Approximate values from a learned model for materials that may not exist (not first-principles results).

La2Tb3Si5Ru4 (space group C2/m)
functional: ML-r2SCAN
interband ε2 (2 eV): 16.4